crystal & space group & system & method & remark & result \\
\hline
GaSrSbO & P6$_3$mc & - & ML-r2SCAN meta-GGA & - & clamped-ion dielectric permittivity ε(∞) 7.97 \\
Au2SeS & Cm & - & ML-r2SCAN+rVV10 & - & predicted E$_{gap}$ 0.12 eV \\
Cr(110) in contact with Ca-terminated CaSnO$_3$(010) (orthorhombic perovskite type) & - & - & ML-r2SCAN+rVV10 with HSE06 band edges & - & n-type Schottky barrier 0.13 eV \\
Sn$_2$PuLi$_2$BAs$_2$O$_{15}$ & P4bm & - & ML-r2SCAN+U & - & predicted E$_{gap}$ 1.55 eV \\
triclinic HfZrO$_4$(001) [baddeleyite (001)]/cubic PbSe(110), coincidence cell 3 & - & - & ML-r2SCAN+rVV10 & this method failed a lab check & work of separation per unit area 0.67 J/m^2 \\
Cd$_2$OSe & I$\bar{4}$2d & - & ML-r2SCAN+rVV10 & - & ΔH$_f$ -0.91 eV per atom \\
Ta-Mg-Al-O glass (cation ratio Ta:Mg:Al = 53:31:16) & - & - & ML-r2SCAN meta-GGA & a learned potential made the glass & formation energy per atom (ΔE$_f$) -2.98 eV per atom \\
CuLiO & I4/mmm & $\mathrm{F_{O}}$ & ML-HSE06 hybrid DFT & further charges may be stable & (0/+1) thermodynamic transition level above the valence band edge 0.97 eV \\
TaAlNa$_2$O$_5$ & Cc & - & ML-r2SCANh & - & static k value 20.2 \\
cubic InSb(110)/hexagonal WSe$_2$(0001) interface & - & - & ML-r2SCAN+rVV10 with HSE06 band edges & - & valence-band offset (InSb minus WSe$_2$) 0.50 eV \\
Li$_4$Ge & P2$_1$3 & - & ML-r2SCAN+rVV10 & - & predicted E$_{gap}$ 0.28 eV \\
Si$_{19.4}$Ta$_{11.6}$Y$_{1.3}$O$_{63.6}$N$_{4.1}$ glass & - & - & an ML model of a learned potential & - & dens. 4.15 g/cm³ \\
Be$_7$La$_4$ & C2/m & neutral $\mathrm{V_{Be}}$, beryllium chemical potential at its upper limit & ML-r2SCAN meta-GGA & - & energy of formation 0.58 eV \\
Mg-Bi-W-O glass (cation ratio Mg:Bi:W = 62:33:5) & - & - & ML-r2SCAN meta-GGA & a learned potential made the glass & ε$_s$ 16.9 \\
Sr3Mo2O9 & C2/c & - & ML-HSE06 hybrid DFT & - & ΔH$_f$ -2.55 eV per atom \\
fcc Cu(100)/hexagonal Ta$_5$N$_6$(0001) & - & - & ML-r2SCAN+rVV10 & this method failed a lab check & work of separation per unit area 2.72 J/m^2 \\
SrB$_6$O$_4$N$_4$ & C2/c & temperature: 300 & ML-r2SCAN meta-GGA & - & mean κ$_{lat}$ at 300 K with no phonon–isotope scattering (r2SCAN phonon BTE) 9.9 W/(m K) \\
IrRhMoMg & P4mm & (102) facet & ML-r2SCAN meta-GGA & - & WF 4.47 eV \\
Ru$_6$Cr$_5$W & P2/m & - & ML-r2SCAN meta-GGA & - & unscreened plasma frequency 3.06 eV \\
orthorhombic Ta$_2$ZnO$_6$ & - & $\mathrm{Ni_{Zn}}$, growth conditions most conducive to defect formation & ML-r2SCAN with HSE06 band edges & further charges may be stable & formation energy for E$_F$ in the middle of the band gap 0.02 eV \\
fcc Ag(111) contact on zinc-blende ZnTe(100) & - & - & ML-r2SCAN+rVV10 with HSE06 band edges & this method failed a lab check & n-type Schottky barrier 1.35 eV \\
MnLaCa$_2$O$_6$ & Cmc2$_1$ & (131) facet & ML-r2SCAN meta-GGA & - & surface energy 0.76 J/m^2 \\
yttrium in aluminum at 900 K & - & - & ML-r2SCAN meta-GGA & - & grain-boundary segregation free energy ΔG$_{seg}$ -0.90 eV \\
Ti$_{0.8}$Ho$_{0.2}$O$_{1.9}$–GaN interface & - & - & ML-r2SCAN with hybrid band edges & a learned potential made the glass; this method failed a lab check; 4f levels left out & conduction band discontinuity (barrier for electrons) 0.73 eV \\
NH4Rh(HAsO3)2 & Cmc21 & - & ML-HSE06 hybrid DFT & - & predicted E$_{gap}$ 3.86 eV \\
RbHg2AlSe4 & I222 & - & ML-r2SCAN+rVV10 & - & average electron effective mass 0.30 m0 \\
fcc In & - & titanium dissolved at low concentration & ML-r2SCAN meta-GGA & - & solution energy relative to the elemental solute 0.28 eV \\
Bi$_5$Pd$_3$Ba$_2$ & Cmc2$_1$ & - & ML-r2SCAN meta-GGA & - & ρ(300 K) 176 micro-ohm cm \\
P4/mmm CuAu(101) on Pm-3m CsPbBr3(100) & - & - & ML-r2SCAN+rVV10 with HSE06 band edges & this method failed a lab check & n-type Schottky barrier 0.52 eV \\
ZrSiTe contact to single-layer GeS & - & - & ML-r2SCAN+rVV10 with HSE06 band edges & this method failed a lab check & n-type Schottky barrier 1.72 eV \\
trigonal HfTe$_2$(0001)/cubic BaSnO$_3$(100) & - & - & ML-r2SCAN+rVV10 & this method failed a lab check & work of separation per unit area 0.44 J/m^2 \\
crystalline Cr3Al on amorphous HfO2 & - & - & ML-r2SCAN meta-GGA & a learned potential made the glass & work of separation W$_{sep}$ without relaxation 2.73 J/m^2 \\